Ca5Cu5Sb3As2Se5S10 (space group P-1)
functional: ML-r²SCAN + spin-orbit coupling
conduction-band spin splitting: 0.0 meV

rhombohedral RbLuS2(0001) on an α-CdP2(100) substrate
functional: ML-r²SCAN+rVV10 with HSE06 band edges
CBM of RbLuS2 relative to CdP2: 1.89 eV

ordered Hf0.5Zr0.5B2 (space group Immm)
functional: ML-r²SCAN
SOC-corrected formation energy: -1.06 eV per atom

PtZrO4 (space group P-1)
functional: ML-HSE06
atomic volume: 11.5 Å³ per atom

Sr2Mg9Al3Sn2Rh (space group P4/mmm)
functional: ML-r²SCAN
plasmonic quality factor −ε1/ε2 at 633 nm: 0.08

Al3Cr (space group Fm-3m)
functional: ML-r²SCAN
mean-field transition temperature TMF: 1173 K

YGaRhSi2 (space group I-4m2)
functional: ML-r²SCAN
net spin moment: 0.000 μB per atom

Sr6Se5S (space group C2/m)
functional: ML-r²SCAN+rVV10
maximum phonon wavenumber: 234 cm⁻¹

V2SbF8 (space group C2/m)
functional: ML-r²SCAN+rVV10
crystal density: 4.31 g/cm^3

V30Fe3Co2Si5 (space group C2/m)
functional: ML-r²SCAN
maximum spin moment within an atomic sphere: 1.15 Bohr magnetons

KSc5Te8 (space group C2/m)
functional: ML-r²SCAN+rVV10
Pugh's ductility index (B/G): 1.73

Zn2In7Sb5As3 (space group P-4m2)
functional: ML-r²SCAN+rVV10
reflection dip wavelength λ_dip: 533 nm

Rb2PtS2 (space group Immm)
functional: ML-r²SCAN+rVV10
estimated derivative of the smallest direct gap with respect to ln V: -1.31 eV

scandium chromite (space group R3c)
functional: ML-r²SCAN+U
net magnetization: 0.075 T

ZrTi8Nb14Bi2W2 (space group I-4m2)
functional: ML-r²SCAN
product of resistivity and electron mean free path along the least favourable axis: 21.8 ×10⁻¹⁶ Ω m²

La5Ga2 (space group P-1)
functional: ML-r²SCAN
minimum unscreened plasma energy over polarizations: 1.60 eV